Approximate values from a learned model for known or invented materials (not first-principles results)

With ML-r2SCAN+rVV10, we obtain for a neutral Ga-site vacancy (V$_\text{Ga}$) in Ga$_2$Se$_5$ (space group No. 34) (Ga-rich) an E$_{form}$ of 3.01 eV.